Source of all values: a machine-learned model estimating the named method's output, not calculations or measurements. Some random noise has been added.

The surrogate hybrid DFT (HSE06) prediction for the binding energy (positive if they attract) (between neutral defects) of Ca on Si's site next to Pt on Si's site in diamond cubic Si (Fd-3m) is 1.4 eV.
Property: binding energy (positive if they attract) (between neutral defects); system: an Y atom occupying a Si lattice site complexed with a Hf atom occupying a Si lattice site in zinc blende Si0.5Ge0.5 (No. 216, an ordered alloy); surrogate hybrid DFT (HSE06) value: 1.69 eV.
For the incremental interstitial binding energy of an extra Cl atom between lattice sites held at the vacancy-centred Be4V cluster in diamond cubic Si (remark: all defects neutral), surrogate hybrid DFT (HSE06) yields about 5.73 eV.
The binding energy of the complex (> 0 is attractive) for neutral pair from neutral constituents that surrogate hybrid DFT (HSE06) assigns to the Br_Si–Auᵢ complex in elemental silicon-I is 2.04 eV.
Our surrogate hybrid DFT (HSE06) estimate of the complex binding energy for neutral pair from neutral constituents (isolated defects minus complex) for Co on Ge's site next to P on Ge's site in diamond-cubic Ge (Fd-3m) is about 1.77 eV.
Checked the surrogate hybrid DFT (HSE06) pairing energy (positive if bound) for neutral defects for iron incorporated on the silicon sublattice adjacent to lanthanum incorporated on the silicon sublattice in zinc-blende SiGe (an ordered alloy) and got 1.1 eV.
As for the vacancy-centred CV cluster in diamond cubic Si (Fd-3m) with the Li interstitial attached (remark: all defects neutral), the binding energy of the added interstitial with surrogate hybrid DFT (HSE06) comes out at 2.2 eV.
Q: What is the surrogate hybrid DFT (HSE06) interstitial trapping energy (energy before capture minus energy after, neutral charge states throughout) for a cluster of four Mg substituted next to a vacancy in Si-I after capturing Fe at an interstitial site? A: 2.4 eV.
Modelling an Ag–Ti defect pair (Agᵢ–Ti(Si)) in Si with surrogate hybrid DFT (HSE06), one finds that the binding energy of the complex (neutral pair from neutral constituents, > 0 is attractive) is about 2.8 eV.
Q: What is the surrogate hybrid DFT (HSE06) association energy (> 0 is attractive) for neutral defects for a pair made of a Cd substitutional on Ge and a Ba substitutional on Si (Cd_Ge–Ba_Si) in zinc-blende Si0.5Ge0.5 (No. 216, ordered alloy)? A: 1.6 eV.
Surrogate hybrid DFT (HSE06) puts the complex binding energy for neutral defects (isolated defects minus complex) for the (Ba_Si–Zn_Si) defect complex in Si-I at 1.76 eV.
The surrogate hybrid DFT (HSE06) data give the binding energy for neutral defects (positive = bound) for Cr on Si's site next to interstitial Pt in zinc-blende SiGe (F-43m, an ordered alloy) as 1.94 eV.
